Estimated by a model fitted to DFT

Q: What does ML-predicted HSE06 give for a single C vacancy adjacent to an extra Fe atom between lattice sites in 4H-SiC?
A: The binding energy (positive if they attract) (between neutral defects) is 2.86 eV.

Q: What does surrogate HSE06 give for the 1NN complex of one La atom in place of a host Hf atom with Te on the O sublattice in monoclinic HfO2 (remark: shallow levels aren't counted)?
A: The +3/+1 level relative to the VBM is 1.53 eV.

Q: What does ML-HSE06 give for the N_Si substitutional defect directly beside Cr occupying one Si site in diamond cubic Si in Fd-3m?
A: The binding energy, neutral complex from neutral partners is 1.5 eV.

Q: What does ML-HSE06 give for the Be_Al-N_i pair in α-Al2O3 in R-3c?
A: The binding energy of the 0 complex is 1.43 eV.

Q: What does ML-HSE06 give for the nearest-neighbour configuration of substitutional Mo on the Ga site and a single Mg atom replacing Ga in β-Ga2O3?
A: The binding energy with the Fermi level at mid-gap is 0.84 eV.

Task: estimate the surrogate r2SCAN result for migration of interstitial Sb in Si3N4 in P63/m (β-phase, charge +1).
Answer: kinetic barrier to long-range diffusion 0.09 eV

Q: What does estimated HSE06 give for a complex of a Fe_Ga substitution and a Na_Ga substitution in alpha-GaN?
A: The binding energy (positive if they attract) (Fermi level at mid-gap) is 0.13 eV.

Q: What does ML-HSE06 give for a nearest-neighbor pair of an extra, interstitial H atom and an extra, interstitial Co atom in m-ZrO2 (remark: shallow levels aren't counted)?
A: The depth of the +3/+2 level below the CBM is 2.81 eV.